README: all listed values are machine-learned estimates of what the stated method would give and should not be cited as calculations or measurements. Some random noise has been added.

ML-r2SCAN+rVV10 predicts the work of separation (relaxed, with the impurity staying on whichever surface gives the lower energy) for the interface between AgMg(110) and ScB2(10-11) (aluminium diboride structure) containing fluorine at a dose of 4.8e14 cm^-2 (remark: this method has passed no lab check, and failed one on pairs that react) to be about 1.2 J m⁻².
Q: What is the ML-DFT (r2SCAN) separation energy per unit area (after relaxation, impurity kept on the side that minimizes the energy) for GeO2(110) (rutile structure) covered first with 0.17 ML of sulfur and then with Pt(111) (remark: not checked against measurements)? A: 0.2 J m⁻².
For a system consisting of Ag(001) on SnO2(101) (rutile structure) with titanium at a dose of 1.2e15 cm^-2 where the two meet (remark: this method failed a lab check: a work of adhesion's change between two substrates), the ML-r2SCAN+rVV10 work of separation (relaxed, with the impurity staying on whichever surface gives the lower energy) is about 2.4 J m⁻².
Within ML-DFT (r2SCAN), the film-substrate work of separation (including relaxation, with the impurity remaining on the surface where it is more stable) for Rh(001) in contact with ThO2(111) (fluorite structure) across an interface containing 13.9 boron atoms per square nanometre (remark: not checked against measurements) comes to 1.1 J m⁻².
ML-DFT (r2SCAN) puts the separation energy per unit area (after relaxation, impurity kept on the side that minimizes the energy) for a layer of Zn(0001) on a substrate of TiSi2(001) (C49 structure) with boron at a dose of 2.8e14 cm^-2 sandwiched between them (remark: not checked against measurements) at 1.2 J m⁻².
Applied to Cu(111) bonded to MgB2(10-11) (aluminium diboride structure) with an amount of sulfur equivalent to 1/2 ML in between (remark: not checked against measurements), ML-DFT (r2SCAN) gives the impurity-modified work of separation as 1.18 J m⁻².
The interfacial work of separation for a film of Pt(111) on Ga2O3(100) (β-gallia structure) with 5.7e14 nitrogen atoms per square centimetre at the interface (remark: this method failed a lab check: a work of adhesion's change between two substrates), according to ML-r2SCAN+rVV10, is 0.4 J m⁻².
This section concerns Rh(001) on ZrSiO4(101) (zircon structure) with 9.3 fluorine atoms per square nanometre between them (remark: this method failed a lab check: a work of adhesion's change between two substrates), whose work of separation after relaxation in ML-r2SCAN+rVV10 is 0.8 J m⁻².
The short answer is that the ML-DFT (r2SCAN) work of separation (relaxed separated slabs minus the joined interface, per unit area, with the impurity on its preferred side) for the Au(111)/Mo-terminated Mo3Si(001) (A15 structure) stack with oxygen impurities at 1.1e15 cm⁻² between the layers (remark: not checked against measurements) is about 0.4 J m⁻².
According to ML-DFT (r2SCAN), the work of adhesion (energy per area to part the interface into relaxed surfaces, leaving the impurity where the energy is lower) for an overlayer of Ru(0001) on SrO(001) (rock salt structure) with phosphorus at 10.8 atoms per nm² at the buried interface (remark: not checked against measurements) equals 0.4 J m⁻².
As for a layer of La(001) on a substrate of La2O3(0001) (A-type sesquioxide structure) with oxygen at an areal density of 12.7 nm^-2 sandwiched between them (remark: not checked against measurements), the relaxed adhesion energy (work per area to split the interface, minimized over which surface keeps the impurity) with ML-DFT (r2SCAN) comes out at about 1.0 J m⁻².
The ML-DFT (r2SCAN) number for the work of separation of Pt(001)/TiO2(100) (rutile structure) with 8.6 fluorine atoms per square nanometre between film and substrate (remark: not checked against measurements) is about 1.0 J m⁻².
Density functional theory with ML-DFT (r2SCAN) puts the interfacial work of separation for the RuAl(110)/CaF2(110) (fluorite structure) interface with a sheet density of 1.2e15 hydrogen atoms per cm² (remark: not checked against measurements) at about 0.3 J m⁻².
The ML-r2SCAN+rVV10 prediction for the relaxed adhesion energy (work per area to split the interface, minimized over which surface keeps the impurity) of a layer of Ag(001) on a substrate of CoSi2(111) (fluorite structure) with hydrogen at a dose of 3.1e14 cm^-2 sandwiched between them (remark: this method has passed no lab check, and failed one on pairs that react) is about 2.0 J m⁻².
We consider W(110) on SiO2(101) (α-cristobalite structure) with sulfur at 4.9 atoms per nm² where the two meet (remark: this method failed a lab check: a work of adhesion's change between two substrates), for which the ML-r2SCAN+rVV10 relaxed film-substrate work of separation is 0.4 J m⁻².
For the relaxed film-substrate work of separation for B-terminated VB2(0001) (aluminium diboride structure) covered first with 0.78 ML of oxygen and then with Ru(0001) (remark: this method has passed no lab check, and failed one on pairs that react), the ML-r2SCAN+rVV10 value is 0.3 J m⁻².
If ML-DFT (r2SCAN) is used for Tl(0001) deposited over a sheet density of 1.2e15 silicon atoms per cm² on W2C(111) (ζ-Fe2N structure) (remark: not checked against measurements), the resulting separation energy per unit area (after relaxation, impurity kept on the side that minimizes the energy) is 0.6 J m⁻².
ML-r2SCAN+rVV10 predicts the film-substrate work of separation (including relaxation, with the impurity remaining on the surface where it is more stable) for Sr(001) on YSi(010) (CrB structure) with 7.1e14 atoms/cm² of chlorine trapped beneath the film (remark: this method has passed no lab check, and failed one on pairs that react) to be about 0.7 J m⁻².
